ML-r2SCAN+rVV10 predicts that Li<sub>2</sub>GeS<sub>3</sub> (space group Imm2) (300 K) has a percentage contribution of four-phonon processes to the scattering of heat-carrying phonons of 12.9.

ML-r2SCAN gives BiAlMoO<sub>6</sub> (space group P4mm) a gap to the next-higher conduction band in the same spin channel of 0.25 eV.

ML-r2SCAN predicts that SmPt5P2 (space group Immm) has an absorption cross section per particle volume (C<sub>abs</sub>/V) for a small sphere immersed in water, 400 to 700 nm of 15.5 μm²/μm³.

ML-r2SCAN+rVV10 predicts that glassy germanium-silicon-tellurium-selenium (13 at.% Ge, 23 at.% Si, 33 at.% Te and 31 at.% Se) (remark: a learned potential made the glass) has an average coordination number of 2.7.

ML-r2SCAN+rVV10 gives Cs<sub>3</sub>Sb<sub>2</sub>Br<sub>9</sub> (space group P-3m1) a cohesive energy per atom with spin-orbit coupling (SOC) of 2.74 eV atom⁻¹.

ML-HSE06 with spin–orbit coupling gives an AlAsP (37.5% P)/InGaP (12.5% In) heterostructure (substrate: GaAs(110)) a predicted band gap of In<sub>0.125</sub>Ga<sub>0.875</sub>P of 1.82 eV.

ML-r2SCAN gives Ca<sub>3</sub>NiGe<sub>5</sub> (space group P-62m) an ε″ (interband, 0.5 eV) of 37.7.

ML-r2SCAN+rVV10 gives YF<sub>3</sub>(001) covered by Pt<sub>3</sub>Sn(111) an interfacial distance of 2.29 Å.